Properties predicted by machine learning for known or invented materials:

* O₅PdSe₂ (C2/c, no. 15): ML-r2SCAN+rVV10 hole mass 3.3 m_e
* Cl₆InNO₂ (P2₁/m, no. 11): ML-r2SCAN+rVV10 hole mass 6.2 m_e
* O₅RbSc₃ (Fmm2, no. 42): ML-r2SCAN+rVV10 hole mass 2.82 m_e
* H₁₃N₃OSW₁₃ (P2₁, no. 4): ML-r2SCAN+rVV10 hole mass 3.7 m_e
* Mg2NbSiO6 (P21/c): ML-r2SCAN+U hole mass 6.7 m_e
* Br₈Ge₂KY (P1̄, no. 2): ML-r2SCAN+rVV10 hole mass 1.87 m_e
* Cl₆NpRb₂Tl (Fm3̄m, no. 225): ML-r2SCAN+U+rVV10 hole mass 11.7 m_e
* CaYAgS3 (Cmcm): ML-r2SCAN+rVV10 hole mass 1.02 m_e
* PH₂₄C₂₈BrO₅F₂ (R3m, no. 160): ML-r2SCAN+rVV10 hole mass 14.1 m_e
* Mn2TeSe (P-6m2): ML-HSE06 + spin-orbit coupling hole mass 0.322 m_e
* Br₆Rb₂ScTl (R3, no. 146): ML-r2SCAN+rVV10 hole mass 1.62 m_e
* Co₁₂LaO₁₉ (P6₃/mmc, no. 194): ML-r2SCAN+U hole mass 10.5 m_e
* SSi₃Te₅ (P2₁/c, no. 14): ML-r²SCAN hole mass 1.38 m_e
* Li₈O₆Pb (R3̄, no. 148): ML-r²SCAN hole mass 2.92 m_e
* CsLuS₂ (R3̄m, no. 166): ML-r2SCAN+rVV10 hole mass 0.89 m_e
* AlBa₃FO₄ (Pnma, no. 62): ML-r²SCAN hole mass 3.4 m_e
* NaY3Tl2Te12 (Cc): ML-r2SCAN+rVV10 hole mass 0.63 m_e
* Br₂I₂MgNa₂ (Cmmm, no. 65): ML-r2SCAN+rVV10 hole mass 1.66 m_e
* Ca3Ga3Si3P4N5 (Cmce): ML-r²SCAN hole mass 0.69 m_e
* NdHf3F15 (R3m): ML-r²SCAN hole mass 20.4 m_e
* Ca₄O₅Zn (C2/m, no. 12): ML-r²SCAN hole mass 3.00 m_e
* AlMg₃₀O₃₂Ti (P4/mmm, no. 123): ML-r2SCAN+U hole mass 26.5 m_e
* LaYb5Y5LuN12 (P21): ML-r²SCAN hole mass 1.09 m_e
* TlNbTeO6 (P312): ML-r²SCAN hole mass 0.84 m_e